orthorhombic CdSc2N (Cmcm, orthorhombic), (041) face by ML-r²SCAN → work function 3.35 eV
PAu3 (C2/m) by ML-r2SCAN+rVV10 → estimated band gap 0.00 eV
non-crystalline In0.45Sn0.39Si0.16O1.78 by ML-r2SCAN+rVV10 (remark: a learned potential made the glass) → Young's modulus 107 GPa
non-crystalline Si0.73Ta0.18La0.09O2.04 by ML-HSE06 (remark: a learned potential made the glass) → estimated gap with tail states 5.38 eV
Ta2Si3O9 (P321) by ML-r2SCAN+U → estimated band gap 1.51 eV
a-Zr0.58B0.29Al0.13 by ML-r²SCAN (remark: a learned potential made the glass) → formation energy -0.30 eV/atom
trigonal FeCd35O36 (P3m1, trigonal), (10-10) face by ML-r²SCAN → surface energy 0.83 J/m²
Ni (001) coating on Li2CO3 (001) by ML-r2SCAN+rVV10 with HSE06 band edges → electron barrier 3.75 eV
face-centered cubic Au, Sr as a dilute alloying solute by ML-r²SCAN → heat of solution from its element -1.39 eV
Rb4I7 (P21/c) by ML-HSE06 → estimated band gap 1.98 eV
monoclinic CrZrSe3 (P2/m, monoclinic) by ML-r²SCAN → formation energy -1.21 eV per atom
triclinic C10H10ClN3O2S (P-1, triclinic) by ML-r2SCAN+rVV10 → hole mass 9.6 m_e
hexagonal Cr (P63/mmc, hexagonal), Rh as a dilute alloying solute by ML-r²SCAN → heat of solution from its element -0.17 eV
monoclinic AgCsCl2 (C2/c, monoclinic), at 300 K by ML-r2SCAN+rVV10 → isotopically pure lattice thermal conductivity 0.37 W/(m K)
amorphous SiO2/HfO2 gate stack with 75% Sn–25% Eu oxide dipole layer by ML-r²SCAN (remark: a learned potential made the glass; this method failed a lab check; the HfO2 is largely crystalline) → threshold shift -0.118 V
monoclinic Mo2OCl8 (C2/m, monoclinic) by ML-HSE06 → estimated band gap 0.70 eV